Estimated by a model fitted to DFT

We ran ML-estimated r2SCAN+rVV10 on Fddd TiGe2(111) on Pm-3m RuAl(110) and found that its work of separation is 3.25 J m-2.

We ran ML-estimated r2SCAN+rVV10 on the cubic SrTl(111)/monoclinic Nb2O5(100) interface (remark: this method failed a lab check: work of separation) and found that its work of separation is 1.58 J m-2.

When the tetragonal CuAu(001)/antiferroelectric PbZrO3(001) interface is calculated with ML-estimated r2SCAN+rVV10 (remark: this method failed a lab check: work of separation), the work of separation is 1.83 J m-2.

We ran ML-estimated r2SCAN+rVV10 on the monoclinic Y2MoO6(010)/cubic SiGe(110) interface and found that its work of separation is 1.67 J m-2.

When the orthorhombic Ni2Si(100)/tetragonal Co2B(211) interface is calculated with ML-estimated r2SCAN+rVV10, the work of separation is 4.71 J m-2.

We ran ML-estimated r2SCAN+rVV10 on Pbca HfO2(001) on P21/m TiS3(001) and found that its work of separation is 0.27 J m-2.

When the cubic LaSb(100)/orthorhombic AlTaO4(010) interface is calculated with ML-estimated r2SCAN+rVV10 (remark: this method failed a lab check: work of separation), the work of separation is 1.62 J m-2.

We ran ML-estimated r2SCAN+rVV10 on Imma BaAg2(011) on P-421c Pd4Se(110) and found that its work of separation is 2.41 J m-2.

We ran ML-estimated r2SCAN+rVV10 on Fm-3m Rh(110) on Pa-3 RuTe2(110) (remark: this method failed a lab check: work of separation) and found that its work of separation is 2.84 J m-2.

We ran ML-estimated r2SCAN+rVV10 on the tetragonal Ta3B2(110)/tetragonal Hf2Si(101) interface and found that its work of separation is 4.65 J m-2.

We ran ML-estimated r2SCAN+rVV10 on the cubic MgAu(111)/tetragonal TiAl(110) interface and found that its work of separation is 2.44 J m-2.

We ran ML-estimated r2SCAN+rVV10 on a Pb(111)/Nb2C(01−11) (anti-CdI2 type) stack (remark: this method has passed no lab check, and failed one on pairs that react) and found that its work of separation is 1.9 J m-2.

We ran ML-estimated r2SCAN+rVV10 on the CsCl-type HoRh(110)/WC-type ZrTe(11-20) interface and found that its work of separation is 2.09 J m-2.

We ran ML-estimated r2SCAN+rVV10 on the cubic ScAl3(110)/tetragonal CuAu(110) interface and found that its work of separation is 2.9 J m-2.

We ran ML-estimated r2SCAN+rVV10 on the cubic CoSi(100)/tetragonal ZrSiSe(001) interface and found that its work of separation is 0.76 J m-2.

We ran ML-estimated r2SCAN+rVV10 on Pm-3m ThTe(111) on Fm-3m CoSi2(111) and found that its work of separation is 2.63 J m-2.

We ran ML-estimated r2SCAN+rVV10 on P63/mmc Ti2GaN(0001) on R-3 NiTiO3(0001) (remark: this method failed a lab check: work of separation) and found that its work of separation is 3.97 J m-2.

When Au(111) on VSi2(11−21) (C40 structure) is calculated with ML-estimated r2SCAN+rVV10 (remark: this method has passed no lab check, and failed one on pairs that react), the work of separation is 2.61 J m-2.

We ran ML-estimated r2SCAN+rVV10 on the cubic LaTe(100)/orthorhombic Cu2CdGeS4(010) interface (remark: this method failed a lab check: work of separation) and found that its work of separation is 1.03 J m-2.

We ran ML-estimated r2SCAN+rVV10 on the cubic ScPt(110)/tetragonal Sr4As2O(001) interface (remark: this method failed a lab check: work of separation) and found that its work of separation is 1.37 J m-2.

When the orthorhombic LaScO3(001)/cubic Rb2Se(110) interface is calculated with ML-estimated r2SCAN+rVV10, the work of separation is 0.71 J m-2.

When Fm-3m Co(100) on Fm-3m Ac(110) is calculated with ML-estimated r2SCAN+rVV10, the work of separation is 2.49 J m-2.

We ran ML-estimated r2SCAN+rVV10 on Pm-3n V3Sn(100) on P63/mcm Ti5Si3(10-10) and found that its work of separation is 4.19 J m-2.

We ran ML-estimated r2SCAN+rVV10 on a RuAl(110)/Ta2O5(110) (B-type pentoxide type) stack (remark: this method failed a lab check: a work of adhesion's change between two substrates) and found that its work of separation is 1.35 J m-2.